Estimates for ideal, clean interfaces

Calculations on GaSb(100) grown on Ca$_{4}$As$_{2}$O(001) with estimated r²SCAN+rVV10 yield a W$_{sep}$ of 0.85 J m⁻².
Calculations on Sn(110) grown on KLuS$_{2}$(10$\bar{1}$4) with estimated r²SCAN+rVV10 (remark: this method failed a lab check: work of separation) yield a W$_{sep}$ of 0.4 J m⁻².
With estimated r²SCAN+rVV10, we obtain for Zr$_{5}$Te$_{6}$(10$\bar{1}$0) grown on Mo$_{3}$Ge(111) a W$_{sep}$ of 2.71 J m⁻².
Calculations on Ta$_{5}$N$_{6}$(0001) grown on TaNi$_{2}$(001) with estimated r²SCAN+rVV10 yield a W$_{sep}$ of 2.85 J m⁻².